Within ML-r2SCAN+rVV10, YH₂ (111) grown on RbO (011) (remark: this method failed a lab check) is found to have a work of separation of 0.2 J/m².

Within ML-r2SCAN+rVV10, amorphous Ge45Sb6Ti29Se20 (remark: a learned potential made the glass) is found to have a formation energy of -0.3 eV/atom.

ScV₅W₆ (R3̄m) was studied in ML-DFT-r2SCAN, where its predicted band gap equals 0.0 eV.

β-Ga₂O₃ (2̄01) with an YGa₂ overlayer was studied in ML-r2SCAN with HSE06 band edges (remark: this method failed a lab check), where its electron barrier equals -0.2 eV.

the Ca₉As₂Se₆(111) surface (Cmcm) was studied in ML-DFT-r2SCAN, where its surface energy equals 0.6 J/m2.

Fe3Ca on amorphous Al2O3 was studied in ML-DFT-r2SCAN (remark: a learned potential made the glass), where its unrelaxed work of separation equals 2.2 J/m².

The (001) surface of S24H26Cd2N4O10 (P-1) was studied in ML-r2SCAN+rVV10, where its surface energy equals 0.2 J/m2.

Ba2Zn2Ag3BiIr2 (P21) was studied in ML-DFT-r2SCAN, where its shear modulus equals 21 GPa.

the SrHfO₃/PbZr₀.₅Hf₀.₅O₃ heterojunction, pseudomorphic on SrZr₀.₇₅Sn₀.₂₅O₃(001) was studied in an ML model of a dielectric-dependent hybrid + spin-orbit coupling (remark: this method failed a lab check), where its hole barrier from the first layer into the second equals -1.2 eV.

Within ML-r2SCAN+rVV10, Nb₃Au (111) grown on Sr₂SnS₄ (100), lattice match 2 (remark: this method failed a lab check) is found to have a work of separation of 2.7 J/m².

Within ML-r2SCAN+rVV10, C₁₄H₁₈F₂N₆O₆ (P1̄) is found to have a hole mass of 12 m_e.

Within ML-DFT-r2SCAN, Na₂PaNpO₆ (Fm3̄m) is found to have a hole mass of 4 m_e.

the GeSn (12.5% Sn)/InAs heterojunction, pseudomorphic on InP(001) was studied in ML-HSE06 + spin-orbit coupling (remark: this method failed a lab check), where its electron barrier from the first layer into the second equals -0.2 eV.

single-layer ZrSe₂ supported on Ni (100) was studied in ML-r2SCAN+rVV10, where its unrelaxed work of separation equals 1.6 J/m².

A neutral Se vacancy in SrCa3Zn3Ga3Se10 (P1) (Se-rich) was studied in ML-r2SCAN+rVV10, where its formation energy equals 2.6 eV.

Within ML-r2SCAN+rVV10, (Y₂O₃)₀.₇₆₉(Ga₂O₃)₀.₀₈₃(SiO₂)₀.₁₄₈ glass (remark: a learned potential made the glass) is found to have a Young's modulus of 110 GPa.